Calculated results with some random noise added

At the approximate HSE06 level, the Mg-Si pair (Mg_Hf–Si_Hf) in monoclinic HfO₂ shows a binding energy (positive if they attract) (Mg_Hf(-2) + Si_Hf(0) → Mg_Hf–Si_Hf(-2)) of 0.53 eV.